Estimates for ideal, clean interfaces

We ran estimated r²SCAN+rVV10 on a film of fcc Co(100) on InTe(100) and found that its ideal work of separation is 1.62 J m⁻². We ran estimated r²SCAN+rVV10 on a film of NbPd$_{3}$(001) on YIr$_{2}$(100) and found that its ideal work of separation is 5.08 J m⁻². When a Re(0001) coating on B-terminated MoB$_{2}$(0001) (rhombohedral MoB$_{2}$ structure) is calculated with estimated r²SCAN+rVV10 (remark: this method has passed no lab check, and failed one on pairs that react), the ideal work of separation is 4.55 J m⁻². When Pm-3n Mo3Ge(111) on R-3m SmSI(0001) is calculated with estimated r²SCAN+rVV10 (remark: this method failed a lab check: work of separation), the ideal work of separation is 0.82 J m⁻². When Fd-3m ZnAl2O4(110) on Pnma SrZrO3(001) is calculated with estimated r²SCAN+rVV10, the ideal work of separation is 2.84 J m⁻². When Fm-3m Ni(100) on Fm-3m ErSb(100) is calculated with estimated r²SCAN+rVV10, the ideal work of separation is 2.58 J m⁻². When a film of MgO(100) on AlGaAs$_{2}$(100) [zincblende (110)] is calculated with estimated r²SCAN+rVV10, the ideal work of separation is 0.51 J m⁻². When a film of NbSi$_{2}$(0001) on CaZn$_{2}$P$_{2}$(0001) is calculated with estimated r²SCAN+rVV10 (remark: this method failed a lab check: work of separation), the ideal work of separation is 1.68 J m⁻². When a film of Hf$_{2}$N$_{2}$S(01$\bar{1}$1) on MgI$_{2}$(0001) is calculated with estimated r²SCAN+rVV10, the ideal work of separation is 0.23 J m⁻². We ran estimated r²SCAN+rVV10 on a film of Ti$_{2}$InN(0001) on TiAl$_{3}$(112) and found that its ideal work of separation is 4 J m⁻². When a film of PtTe$_{2}$(0001) on Nb$_{3}$B$_{2}$(111) is calculated with estimated r²SCAN+rVV10, the ideal work of separation is 2.13 J m⁻². When a film of YPt$_{2}$(110) on CoSi$_{2}$(110) is calculated with estimated r²SCAN+rVV10, the ideal work of separation is 3.49 J m⁻². We ran estimated r²SCAN+rVV10 on Pnma TiB(210) on I4/mcm TiSb2(101) and found that its ideal work of separation is 2.58 J m⁻². We ran estimated r²SCAN+rVV10 on Fm-3m InTe(110) on R-3m SrCeN2(10-14) (remark: this method failed a lab check: work of separation) and found that its ideal work of separation is 0.88 J m⁻². When Fm-3m Rh(100) on Pm-3m LaPb3(100) is calculated with estimated r²SCAN+rVV10, the ideal work of separation is 3.39 J m⁻². We ran estimated r²SCAN+rVV10 on Fm-3m Rh(110) on C2/m Pt3Si(110) and found that its ideal work of separation is 3.97 J m⁻².